InAlP (In content 18.75%)–Si₀.₇₅Ge₀.₂₁₈₇₅Sn₀.₀₃₁₂₅ heterointerface on In₀.₀₆₂₅Al₀.₈₁₂₅Ga₀.₁₂₅As₀.₉₃₇₅Sb₀.₀₆₂₅(001)
functional: ML-HSE06 + spin-orbit coupling
remark: this method failed a lab check
electron barrier from the first layer into the second: -0.25 eV